Rough figures, taken from calculations and perturbed at random

Within approximate HSE06, the boron–sulfur complex (BC–SC) in diamond (C) is found to have a binding energy of the complex (positive if bound) for EF = Ev + Eg/2 of 2.73 eV.